Rough figures, taken from calculations and perturbed at random.

If approximate HSE06 is used for S on O's site next to Zr on Si's site in α-quartz SiO2 (P3221) (remark: S_O–Zr_Si(+3) may not be converged; S_O(+2) may not be converged; the host may rearrange around S_O(+2)), the resulting binding energy (positive if they attract) (Fermi level at the valence band's top) is 3.00 eV.
In approximate HSE06, the binding energy (positive if they attract) (Fermi level at mid-gap) associated with a nearest-neighbor La_Hf–Si_Hf pair in HZO (Pc, ordered alloy) (remark: La_Hf–Si_Hf(-1) can rearrange into a lower defect) is 0.41 eV.
Property: binding energy (positive if they attract) (C_O(-2) + W_Hf(-3) → C_O–W_Hf(-5)); system: a nearest-neighbor C_O–W_Hf pair in HZO (Pc, ordered alloy) (remark: some electrons of C_O–W_Hf(-5) may be the host's own; some electrons of W_Hf(-3) may be the host's own); approximate HSE06 value: about -0.69 eV.
With approximate HSE06, the binding energy (positive if they attract) (La_Zr(0) + Y_Zr(0) → La_Zr–Y_Zr(0)) for a nearest-neighbor La_Zr–Y_Zr pair in zircon-type ZrSiO4 is about 0.05 eV.
[approximate r²SCAN] The binding energy (positive if they attract) (N_Se(0) + v_W(0) → N_Se–v_W(0)) for a nearest-neighbor N_Se–Va_W pair in 2H-tungsten diselenide (remark: N_Se–v_W(0) is lower with its parts further apart) is -0.09 eV.
Approximate PBE0 | a nearest-neighbor Sc_Zr–Si_Zr pair in monoclinic zirconia (P21/c) (remark: the host may rearrange around Sc_Zr–Si_Zr(+2); the host may rearrange around Sc_Zr(+1)) | binding energy (positive if they attract) (Sc_Zr(+1) + Si_Zr(+1) → Sc_Zr–Si_Zr(+2)) | 0.1 eV
The binding energy (positive if they attract) (B_Mg(+1) + H_i(-1) → B_Mg–H_i(0)) for B on Mg's site next to interstitial H in MgO (Fm-3m), according to approximate PBE0, is about 4.30 eV.
In this work, the binding energy (positive if they attract) (Fermi level at mid-gap) for a nearest-neighbor Cl_O–Mg_Cu pair in cuprite cuprous oxide (remark: Cl_O–Mg_Cu(0) can rearrange into a lower defect; Cl_O–Mg_Cu can rearrange into a lower defect) at the approximate HSE06 level is 0.6 eV.
